Predictions of a model fitted to DFT for real and hypothetical materials (not simulated directly):

Within an ML model of a learned potential, amorphous Ga19S75Se6 is found to have a density of 2.6 g/cm³.
Within an ML model of a learned potential, Se77Ge15As8 glass is found to have a density of 4.0 g/cm³.
SiO2–Y2O3–TiO2 glass (80.6 mol% SiO2, 7.5 mol% Y2O3, 11.8 mol% TiO2) was studied in an ML model of a learned potential, where its density equals 2.6 g/cm³.
amorphous Sb17Si21Se44Te18 was studied in an ML model of a learned potential, where its density equals 4.2 g/cm³.
S73Si15As12 glass was studied in an ML model of a learned potential, where its density equals 2.1 g/cm³.
Se52As39Si9 glass was studied in an ML model of a learned potential, where its density equals 3.9 g/cm³.
Within an ML model of a learned potential, Si0.67Ta0.33O1.25N0.61 glass is found to have a density of 4.4 g/cm³.
Within an ML model of a learned potential, Si0.87Y0.13O1.27N0.45 glass is found to have a density of 2.9 g/cm³.